Estimates, from a fitted model

Columns: ML-estimated mean atomic volume [Å³]; ML-estimated hardness H [GPa]
C₃S₅Cs₅F: 31.0 1.0
KAgHfO₃: 15.95 4.6
Sm₀.₁₅Dy₀.₈₅Be₁₃: 9.75 12
Na₀.₅Zr₀.₇₅Ti₀.₂₅Bi₀.₅O₃: 13.01 6.3
strontium thioaluminate (Cccm): 23.3 2.5
scandium(III) hydroxide: 8.86 3.2
FeH₈C₂S₂N₂O₄: 11.64 1.5
BaTlSbSe3: 31.5 0.8
Y₃Zn₀.₉Cu₈.₁O₁₉H₁₉Cl₈: 11.57 3.0
Ce₂Ga₉Ni₅: 15.95 6.1
RbK₂Sr₆BrO₁₀: 17.85 3.6
GeNi₂Sc: 13.56 5.6
Sr₂GdNbO₆: 14.25 6.7
Ni₂ZnP₂H₂O₉: 9.84 6.3
KSm₂F₅: 16.75 3.2
Sr0.8Ba0.2Cu1.11As2: 21.8 3.3
F₆Al₅Sn: 14.70 4.4
CsDyH₆S₂O₉: 12.66 1.4
K3Zr5Sn10: 26.8 2.8
C₄SCl: 16.58 2.1
As₂CdCoO₉V: 12.51 5.6
Mg₈Ba₃C₆O₁₈F₁₀: 11.38 3.3
BaSr₄Al₂F₁₆: 14.19 2.6
P-3c1 Rb₉Ga₃P₈O₂₉: 15.94 3.4